Task: estimate the ML-r2SCAN result for tetragonal Fe<sub>2</sub>La<sub>3</sub>Pd (P4/mmm, #123).
Answer: bulk over shear modulus 3.2